Estimates, from a fitted model

For each compound: ML-estimated highest optical phonon frequency [THz]; ML-estimated melting point [kelvins]; ML-estimated enthalpy of formation [eV per atom]; ML-estimated volume per atom [Å³]
LiY0.5Sm0.5O2 = 18.6 1997 -3.20 12.8
BaOs0.21Rh0.79O3 = 21.7 1593 -1.99 13.8
WSn0.02Si1.98 = 13.6 2361 -0.31 13.5
TeCl2 = 9.41 481 -0.51 30
Ce5Br9O2 = 10.1 1224 -2.66 28
AuI3 = 5.49 504 -0.06 38
Cu2MgMoO6 = 27.5 1388 -1.75 12.6
SrFeV2Na2O8 = 26.4 1431 -2.46 13.1